Properties predicted by machine learning for real and hypothetical materials (not calculations).

With ML-DFT-r2SCAN, we obtain for a dilute La dopant in platinum (Pt) a solution energy E_sol (elemental solute reference) of -2.50 eV.
Calculations on a (010)-oriented surface of aluminum selenide (Al₂Se₃) (space group Cc) with an ML model of the study of adsorption in HSE06+D4 (starting from r²SCAN+rVV10's structures) yield a sulfur adsorption energy E_ads at the HSE06-D4 level of 0.05 eV.
Calculations on Te_Sb in Bi₃SbSe₆ (space group P2₁/m) with ML-DFT-HSE06 (remark: further charges may be stable) yield a charge-state transition level (+1/0) referenced to the VBM of 0.96 eV.
With ML-DFT-HSE06, we obtain for HgNiO₂(0001) surface (space group R-3m) (from the bulk band edges) an ionization potential of 5.82 eV.
Calculations on the junction between In₀.₅Ga₀.₅As₀.₀₆₂₅Sb₀.₉₃₇₅ and AlSb on a (001) InAs substrate with ML-HSE06 + SOC (remark: this method failed a lab check) yield a VBM of the first layer relative to the second layer of 0.56 eV.
With ML-DFT-r2SCAN, we obtain for a film of Mo₃Ta on a-HfSiO₄ (remark: a learned potential made the glass) an unrelaxed work of adhesion of 1.87 J/m2.
Calculations on Er2Zn(SO4)2(TeO3)2 (space group P-1) with ML-DFT-r2SCAN yield an optical dielectric constant calculated with r2SCAN of 3.29.
Calculations on PuUPa₁₂N₂₄ (space group P3m1) with ML-DFT-HSE06 yield an estimated band-gap energy of 1.54 eV.
With ML-revTPSS, we obtain for Y₂MgC (space group P6₃/mmc) an enthalpy of formation of -0.25 eV/atom.
Calculations on SrAg (space group Cmcm) with ML-DFT-r2SCAN yield a direction-averaged coefficient of linear thermal expansion (CLTE) at 300 K of 19.1 ppm/K.
Calculations on Y₁₂Ga₂Mo₃Se₆S₈ (space group P-31m) with ML-DFT-r2SCAN yield a plasma energy of 1.71 eV.
Calculations on BaLaCrO₄ (space group I4mm) with ML-r²SCAN+U (remark: without LO-TO splitting) yield a highest Γ-point phonon frequency of 594 1/cm.
Calculations on RbBiO₂ (space group C2/c) with ML-r²SCAN+rVV10 yield an average electron effective mass of 0.74 mₑ.
With ML-DFT-r2SCAN, we obtain for VRuRhAl(111) surface (space group F-43m) a surface formation energy of 2.53 J/m2.
Calculations on AlIn2GaSe6 (space group C2/m) with ML-r²SCAN+rVV10 yield a modulus of elasticity in shear of 15.7 GPa.
Calculations on Pt₅AgNd (space group P4/mmm) with ML-PBEsol + SOC yield a room-temperature resistivity of 22.0 μΩ cm.
With ML-DFT-r2SCAN, we obtain for Gd₃RuO₇ (space group Cmc2₁) an average electron effective mass of 2.9 mₑ.
Calculations on Mg-Ir-B-Ti glass (37 at.% Ir, 17 at.% B and 8 at.% Ti, balance Mg) with ML-DFT-r2SCAN (remark: a learned potential made the glass; the modulus is about 15% above a fully relaxed glass's) yield a modulus of elasticity in tension of 107 GPa.
With ML-DFT-r2SCAN, we obtain for GeSi₂O₂ (space group C2) an average electron effective mass of 0.47 mₑ.
With ML-r²SCAN with HSE06 band edges, we obtain for S on N's site in Ca3Ga2N4 (space group C2/c) (remark: further charges may be stable) a charge-state transition level (+1/0) referenced to the VBM of 2.95 eV.
With ML-DFT-r2SCAN, we obtain for LaMg₆ZrSi₂Ag₁₀ (space group Pm) a room-temperature resistivity of 34.5 μΩ cm.
With ML-r²SCAN+rVV10, we obtain for V_Mn⁰ in Ba₇Mn₂Ge₇Te₁₆ (space group R3m) (Mn-rich) an E_form of 1.40 eV.
Calculations on RhPd₈Zn₂(001) surface (space group C2/m) with ML-DFT-r2SCAN yield a vacuum work function of 4.82 eV.
With ML-r²SCAN+rVV10 with HSE06 band edges, we obtain for P63/mmc Zr2InN(0001) on Pbcm CaNb2O4(011) (remark: this method failed a lab check) a Schottky barrier Φn of 1.54 eV.